Calculated results with some random noise added

We ran approximate HSE06 on a complex of a Ti_Si substitution and an extra, interstitial N atom in 4H-SiC (remark: Ti_Si–N_i can rearrange into a lower defect; N_i can rearrange into a lower defect) and found that its charge-neutral pair binding energy is 0.82 eV. We ran approximate HSE06 on a complex of Sr substituting for Hf and a single Sn atom replacing Hf at nearest-neighbour separation in monoclinic HfO2 (remark: the host may rearrange around Sn_Hf–Sr_Hf(0); the host may rearrange around Sr_Hf(0)) and found that its binding energy for all-neutral constituents is 0.45 eV.